Q: What does ML-DD-RSH-CAM give for substitutional potassium on the barium site in norsethite barium magnesium carbonate (space group R-3c) (remark: further charges may be stable)?
A: The (0/-1) acceptor level above the valence band is 2.01 eV.

Task: estimate the ML-HSE06 hybrid DFT result for substitutional aluminum on the zirconium site in Zr2N2Se (space group P63/mmc) (remark: further charges may be stable).
Answer: (0/-1) acceptor level above the valence band 0.01 eV

Task: estimate the ML-r²SCAN+rVV10 with HSE06 band edges result for substitutional boron on the germanium site in Sr2AlGeP (space group P21/m) (remark: further charges may be stable).
Answer: (0/-1) acceptor level above the valence band 0.32 eV

Task: estimate the ML-r²SCAN+rVV10 with HSE06 band edges result for substitutional manganese on the gallium site in ordered GaSb0.75As0.25 (space group I-42m) (remark: further charges may be stable).
Answer: (0/-1) acceptor level above the valence band 0.09 eV

Q: What does ML-r²SCAN with HSE06 band edges give for antisite silicon on the dysprosium sublattice in Dy4Si3S12 (space group P21/c) (remark: further charges may be stable; 4f levels left out)?
A: The (0/-1) acceptor level above the valence band is 1.88 eV.

Task: estimate the ML-r²SCAN with HSE06 band edges result for substitutional beryllium on the boron site in dolomite-type MgSn(BO3)2 (remark: further charges may be stable).
Answer: (0/-1) acceptor level above the valence band 1.93 eV

Task: estimate the ML-DD-RSH-CAM result for substitutional tellurium on the hydrogen site in CsH3P2O6 (space group P-1) (remark: further charges may be stable).
Answer: (0/-1) acceptor level above the valence band 6.31 eV

Q: What does ML-r²SCAN with HSE06 band edges give for P on In's site in Al3InAs2P2 (space group Pc) (remark: further charges may be stable)?
A: The (0/-1) acceptor level above the valence band is 1.95 eV.

Q: What does ML-r²SCAN with HSE06 band edges give for substitutional osmium on the indium site in Ba2InO3F (space group P4/nmm) (remark: further charges may be stable)?
A: The (0/-1) acceptor level above the valence band is 3.28 eV.

Task: estimate the ML-r²SCAN+rVV10 with HSE06 band edges result for a vacancy on the copper sublattice in CuBe2AlS4 (space group I-4) (remark: further charges may be stable).
Answer: (0/-1) acceptor level above the valence band 0.45 eV

Q: What does ML-DD-RSH-CAM give for antisite strontium on the indium sublattice in SrIn2P2 (space group P63/mmc) (remark: further charges may be stable)?
A: The (0/-1) acceptor level above the valence band is 0.02 eV.

Q: What does ML-r²SCAN with HSE06 band edges give for substitutional lithium on the strontium site in SrGeTeO6 (space group P312) (remark: further charges may be stable)?
A: The (0/-1) acceptor level above the valence band is 1.54 eV.

Task: estimate the ML-r²SCAN with HSE06 band edges result for substitutional potassium on the radium site in RaSr4Au2O8 (space group I4/mmm) (remark: further charges may be stable).
Answer: (0/-1) acceptor level above the valence band 0.51 eV

Task: estimate the ML-r²SCAN+rVV10 with HSE06 band edges result for substitutional carbon on the nitrogen site in zinc azide (space group P21/c) (remark: further charges may be stable).
Answer: (0/-1) acceptor level above the valence band 1.55 eV

Task: estimate the ML-HSE06 hybrid DFT result for substitutional tin on the arsenic site in Sr3AlAs3 (space group Cmce) (remark: further charges may be stable).
Answer: (0/-1) acceptor level above the valence band 0.75 eV